Surrogate-model predictions

ML-r²SCAN+rVV10 predicts that P63/mmc Ti(10-10) covered by P4/mmm NbRu(101) has a work of separation of 5.12 J/m2. ML-r²SCAN+rVV10 predicts that P63/mmc CuAlO2(10-10) covered by Pm-3m BaMoO3(100) (remark: this method failed a lab check: work of separation) has a work of separation of 0.97 J/m2. ML-r²SCAN+rVV10 predicts that P3221 SiO2(01-11) covered by R-3m PdCoO2(0001) (remark: this method failed a lab check: work of separation) has a work of separation of 2.62 J/m2. ML-r²SCAN+rVV10 predicts that P6222 NbSi2(10-10) on Fm-3m Co2MnSi(110) has a work of separation of 3.6 J/m2. ML-r²SCAN+rVV10 predicts that F-43m BP(110) covered by F-43m TbNiSb(110) has a work of separation of 2.14 J/m2. ML-r²SCAN+rVV10 gives Fm-3m K2Te(111) covered by P63/mmc K3Sb(0001) a work of separation of 0.42 J/m2. ML-r²SCAN+rVV10 gives P-1 Nb2Se9(001) covered by I-43d Y2C3(100) (remark: this method failed a lab check: work of separation) a work of separation of 2.51 J/m2. ML-r²SCAN+rVV10 gives P-62m Pd2Ge(10-10) on Pm-3n Mo3Si(100) a work of separation of 4.08 J/m2. ML-r²SCAN+rVV10 gives Cmc21 Sr2Nb2O7(010) covered by Pa-3 PdAs2(100) (remark: this method failed a lab check: work of separation) a work of separation of 0.41 J/m2. ML-r²SCAN+rVV10 gives Cmcm CrB(010) covered by Cmcm Zr3AlN(021) a work of separation of 5.06 J/m2. ML-r²SCAN+rVV10 predicts that P-6m2 WN(10-10) covered by Im-3m Fe(111) has a work of separation of 2.94 J/m2. ML-r²SCAN+rVV10 gives Pm-3m TmMg(110) covered by P213 CoSi(110) a work of separation of 3.25 J/m2. ML-r²SCAN+rVV10 gives I4/m Hf5Te4(110) covered by P63/mmc Ru(0001) a work of separation of 2.48 J/m2. ML-r²SCAN+rVV10 predicts that Ba(110) on HfSiO4(100) (zircon structure) (remark: this method failed a lab check: a work of adhesion's change between two substrates) has a work of separation of 0.89 J/m2. ML-r²SCAN+rVV10 predicts that P63/mmc Nb4AlC3(0001) covered by Im-3m Cs(111) has a work of separation of 0.67 J/m2. ML-r²SCAN+rVV10 gives Im-3m Na(110) on P6222 NbSi2(0001) a work of separation of 1.15 J/m2. ML-r²SCAN+rVV10 gives Fm-3m Pd(110) covered by P63/mmc Ti3SiC2(0001) a work of separation of 5.29 J/m2. ML-r²SCAN+rVV10 gives I4/mmm La2BiO2(101) on Pnma BiCuS2(100) (remark: this method failed a lab check: work of separation) a work of separation of 1.05 J/m2. ML-r²SCAN+rVV10 predicts that Pm-3m ThRh3(111) covered by Im-3m V(100) has a work of separation of 4.32 J/m2. ML-r²SCAN+rVV10 gives Zr(0001) on HfO2(111) (baddeleyite structure) (remark: this method failed a lab check: a work of adhesion's change between two substrates) a work of separation of 2.12 J/m2. ML-r²SCAN+rVV10 gives C2/m Ca3V2O8(100) covered by Im-3m Nb(110) (remark: this method failed a lab check: work of separation) a work of separation of 1.68 J/m2. ML-r²SCAN+rVV10 gives I-42m Cu2CdGeTe4(001) covered by Pm-3m SrTiO3(100) a work of separation of 0.68 J/m2. ML-r²SCAN+rVV10 predicts that Cmcm ZrSi(111) on P4/mbm Ta3B2(110) has a work of separation of 4.14 J/m2. ML-r²SCAN+rVV10 gives I4/mcm Ni2B(101) on C2/c Nb2O5(001) (remark: this method failed a lab check: work of separation) a work of separation of 1.46 J/m2. ML-r²SCAN+rVV10 predicts that Cmc21 Rb2S3(010) covered by Pm-3m TmTl(110) (remark: this method failed a lab check: work of separation) has a work of separation of 2.09 J/m2. ML-r²SCAN+rVV10 predicts that F-43m BeTe(110) covered by Pm-3m CoAl(110) (remark: this method failed a lab check: work of separation) has a work of separation of 1.41 J/m2. ML-r²SCAN+rVV10 predicts that R-3c Cr2O3(0001) covered by Imm2 Cu2SnTe3(010) (remark: this method failed a lab check: work of separation) has a work of separation of 0.57 J/m2. ML-r²SCAN+rVV10 gives F-43m ZnTe(100) covered by Pm-3m LiTl(110) (remark: this method failed a lab check: work of separation) a work of separation of 0.78 J/m2. ML-r²SCAN+rVV10 predicts that P63/mmc TlInS2(0001) covered by Fm-3m CaF2(111) has a work of separation of 0.23 J/m2. ML-r²SCAN+rVV10 predicts that Ima2 Sr2In2O5(100) on P-4m2 AlInAs2(001) [zincblende (100)] has a work of separation of 2.78 J/m2. ML-r²SCAN+rVV10 predicts that P63/mmc Tb(0001) on Fddd RuAl2(001) (remark: this method failed a lab check: work of separation) has a work of separation of 3.08 J/m2. ML-r²SCAN+rVV10 gives P4/mmm MnPt(110) covered by I4/mcm Ta5Ge3(110) a work of separation of 3.9 J/m2.